A fitted model's guesses (not simulated directly):

rhombohedral MoN₃Sc in R3c | ML-GW (G0W0@r²SCAN) | predicted least direct gap with spin-orbit coupling 2.16 eV